Estimated by a model fitted to DFT

compound  functional  remark  work of separation [J m⁻²]
P213 PtAl(111) on Cmcm VB(111)  estimated r2SCAN+rVV10  -  3.68
Fm-3m Al(111) on P-62m Pt2Ge(11-21)  estimated r2SCAN+rVV10  -  3.33
film of Ti(101̄0) [P6₃/mmc] on MgGeO₃(110) [C2/c]  estimated r2SCAN+rVV10  this method failed a lab check: work of separation  2.62
Cu₃Au(111)/BN(0001) (layered boron nitride type)  estimated r2SCAN+rVV10  this method failed its lab check  0.47
film of LiB₃O₅(100) [Pna2₁] on BaZrO₃(110) [Pm3̄m]  estimated r2SCAN+rVV10  -  1.5
film of AuZn(110) [Pm3̄m] on CaCd₂As₂(0001) [P3̄m1]  estimated r2SCAN+rVV10  this method failed a lab check: work of separation  1.11
film of Cs₂PtC₂(112̄0) [P3̄m1] on InBO₃(101̄1) [R3̄c]  estimated r2SCAN+rVV10  -  1.01
film of BaCl₂(100) [Pnma] on RuSi(100) [P2₁3]  estimated r2SCAN+rVV10  -  0.88
film of NbN(100) [Fm3̄m] on ZnSb₂O₆(100) [P4₂/mnm]  estimated r2SCAN+rVV10  this method failed a lab check: work of separation  2.8
film of Rh(111) [Fm3̄m] on WC(101̄1) [P6̄m2]  estimated r2SCAN+rVV10  -  5.06
film of NiSi₂(111) [Fm3̄m] on YCo₅(101̄0) [P6/mmm]  estimated r2SCAN+rVV10  -  3.95
P21/m Nb2Se3(10-1) on P-4m2 InGaP2(112) [zincblende (110)]  estimated r2SCAN+rVV10  this method failed a lab check: work of separation  0.36
Ce(111) on HfGeO4(112) (scheelite structure)  estimated r2SCAN+rVV10  this method failed a lab check: a work of adhesion's change between two substrates  3
Ni(111)/C-terminated ζ-Fe2N-structured W₂C(110)  estimated r2SCAN+rVV10  this method has passed no lab check, and failed one on pairs that react  3.53
film of Ca₃SiO(110) [Pnma] on SnSe₂(0001) [P3̄m1]  estimated r2SCAN+rVV10  -  1.35
I-42m V3S(101) on P3221 SiO2(10-10)  estimated r2SCAN+rVV10  this method failed a lab check: work of separation  2.89